Machine-learning estimates for real and hypothetical materials (not calculations):

Task: estimate the ML-r²SCAN with HSE06's shift result for glassy Hf$_{0.66}$Zr$_{0.34}$O$_{1.85}$N$_{0.1}$ (remark: a learned potential made the glass; this method failed a lab check).
Answer: estimated E$_g$ (Tauc) 4.46 eV

Q: What does ML-r²SCAN with HSE06's shift give for glassy SiO$_2$-Al$_2$O$_3$-Ga$_2$O$_3$ (molar ratio 85.7:9.7:4.6) (remark: a learned potential made the glass; this method failed a lab check)?
A: The estimated E$_g$ (Tauc) is 6.07 eV.